Cd₂MnNbO₆ (P2₁/c, monoclinic) by ML-r²SCAN → net magnetic moment μ 0.001 μB per atom
InSb7Te8S4 (P-62m) by ML-r2SCAN+rVV10 → net magnetic moment μ 0.000 μB per atom
Sn₂InO₄ (I4₁/amd, tetragonal) by ML-r2SCAN+U → net magnetic moment μ 0.000 μB per atom
CaIn₂As₂ (P2/m, monoclinic) by ML-r²SCAN → net magnetic moment μ 0.000 μB per atom